{"compound": "PRhSb", "space_group": "P21/c, monoclinic", "system": "Mg on the P site", "method": "ML-DFT-HSE06", "remark": "further charges may be stable", "acceptor level (0/-1) above E_v [eV]": 0.00}
{"compound": "Ti2GaN(0001) grown on TiSe2(0001), coincidence cell 2", "method": "ML-r2SCAN+rVV10", "remark": "this method failed a lab check", "ideal work of separation [J m-2]": 2.65}